Machine-learning estimates, not calculations

ferroelectric orthorhombic HfO2, complex of nitrogen incorporated on the oxygen sublattice and scandium incorporated on the hafnium sublattice (N_O–Sc_Hf) | ML-HSE06 hybrid DFT (remark: shallow levels aren't counted) | (1+/0) level relative to the valence band maximum 2.06 eV